Machine-learning estimates for possibly hypothetical materials:

ML-r2SCAN+U and HSE06 predicts that tetragonal Ba₅Y₈Sn₄O₂₁ (I4/m) has a clamped-ion dielectric permittivity ε(∞) of 4.37.
ML-r²SCAN predicts that rhombohedral LaIn₃Co₄Te₄O₂₄ (R-3) has a clamped-ion dielectric permittivity ε(∞) of 5.16.
ML-HSE06, on the structure from r2SCAN+U gives tetragonal AlFe₃Hg₃Mo₄PbO₁₆ (I-4m2) a clamped-ion dielectric permittivity ε(∞) of 6.30.
ML-HSE06 predicts that monoclinic Lu₂VO₅ (C2/c) has a clamped-ion dielectric permittivity ε(∞) of 3.86.
ML-PBEsol+U, on the structure from r2SCAN+rVV10 predicts that orthorhombic Ca₂FeSbS₅ (Pnma) has a clamped-ion dielectric permittivity ε(∞) of 8.9.
ML-r2SCAN and r2SCAN+rVV10 gives tetragonal AgCuFe₂Se₄ (I-4) a clamped-ion dielectric permittivity ε(∞) of 12.7.
ML-r2SCAN+U and HSE06 gives LiAlCr2V2O8 (Cmc21) a clamped-ion dielectric permittivity ε(∞) of 4.47.
ML-r²SCAN gives In2AlSb3 (I-4m2) a clamped-ion dielectric permittivity ε(∞) of 12.9.
ML-HSE06 gives Ag3Mo2O7Br (P63/mmc) a clamped-ion dielectric permittivity ε(∞) of 4.13.
ML-HSE06 predicts that triclinic VSiF₇ (P-1) has a clamped-ion dielectric permittivity ε(∞) of 2.15.
ML-r2SCAN and r2SCAN+rVV10 predicts that orthorhombic Zn₂SbAs (Pca2₁) has a clamped-ion dielectric permittivity ε(∞) of 18.9.
ML-r²SCAN gives tetragonal Li₂FeCrO₄ (I-4m2) a clamped-ion dielectric permittivity ε(∞) of 5.33.